# Values estimated by a neural network for known or invented materials

Q: What does ML-r2SCAN meta-GGA give for the (100) LaY3SiSb3 surface (space group #221)?
A: The E_surf is 0.6 J/m².